Estimates from a network trained on simulations for materials that may not exist (not calculations).

At the ML model of a dielectric-dependent hybrid with spin–orbit coupling level, YScSe3/SrSnO3 on YScO3(001) (remark: this method failed a lab check) shows a VBM of YScSe₃ relative to SrSnO₃ of 1.09 eV.

At the ML-r²SCAN and HSE06 level, Ag₂MnSnSe₄ in I4̄2m shows a static dielectric constant κ of 10.1.

According to ML-DFT (r2SCAN), a-Al–Si–Se (35 at.% Al, 17 at.% Si and 48 at.% Se) (remark: a learned potential made the glass) has a zero-frequency dielectric constant of 9.4.

According to ML-DFT (r2SCAN), ZrCu₅ on AlGaN₂ (101̄0) has a γ_int of 0.53 J m-2.